Estimated by a model fitted to DFT

estimated r²SCAN+rVV10 gives TiSi(210)/CoPt(100) a work of separation of 3.99 J/m².